Compound	Space group	Case	Theory	Result
Nb3VCrSe8	P-3m1	-	ML-optB86b-vdW	net magnetic moment 0.001 μB/atom
Ca8TmAl3Ni2Pt	C2/m	-	ML-r2SCAN	width of hyperbolic range 0.000 eV
Zr2Sc2Ga4Co4Cu	P21/m	-	ML-r2SCAN	mean interband ε2 from 800 to 2500 nm 35.2
Y4TaAl3V4Zn34	Cmm2	-	ML-r2SCAN	lowest plasmon 14.0 eV
C2H8TaO5P	P21/c	-	ML-r2SCAN with spin–orbit coupling	r2SCAN gap with the coupling 4.62 eV
ScTaMnIrSi2	Pmc21	-	ML-r2SCAN	largest atomic moment 3.02 μB
CdAl2SeS3	P1	-	ML-r2SCAN with spin–orbit coupling	conduction spin splitting coefficient α 0.0720 eV Å
Ba2ScAlO5	P21	-	ML-r2SCAN	largest thickness coupling k2 4.43 %
Mg7H12Br2	P-6	-	ML-r2SCAN	Debye temperature of the mean phonon frequency 1264 K
SbVO5	Pnma	-	ML-r2SCAN shifted to the HSE06 gap	birefringence at long wavelengths 0.036
YTi5Sn6	Cm	-	ML-r2SCAN	wavelength (dip in reflectance) 465 nm
LiSi2N3	Cmc21	at 300 K	ML-r2SCAN	lattice thermal conductivity in 100 nm grains 27.9 W/(m K)
LaAgCe	P63mc	-	ML-r2SCAN	cohesive energy 3.75 eV/atom
Zr6Al2Ge3N14	C2/m	-	ML-r2SCAN	density 5.67 g/cm³
Y2Nb3Zn4Ni2Ru6	P4mm	-	ML-r2SCAN	Young's modulus 191 GPa
SrYGa3Rh2	C2/m	-	ML-r2SCAN	daylight through a 10 nm film 32.3 %
La3MnO7	P212121	-	ML-r2SCAN+U	highest longitudinal phonon frequency at gamma 692 cm-1
RuSi64	P-43m	-	ML-r2SCAN	electronic polarisability 73 Å³ per formula unit
BeCdSnS2O2	Pmn21	-	ML-HSE06	reflectance below the gap 0.137
In0.25Al0.1875Ga0.5625As–In0.0625Ga0.9375P0.75Sb0.25 heterointerface on GaAs(001)	-	-	ML-HSE06 with spin–orbit coupling	estimated second layer's gap 1.55 eV
ScCu4Al	Cmmm	-	ML-r2SCAN	elastic constant (C44) 62.0 GPa
Mg5Bi4Pd	P4/mmm	-	ML-r2SCAN	universal anisotropy index 3.1
Ni2Cu7Ru2	P-1	-	ML-r2SCAN	states at Fermi level with spin-orbit coupling 0.566 per eV per atom
Mo2Rh3Pt3	Pm	-	ML-r2SCAN	interband ε2 (3 eV) 30.1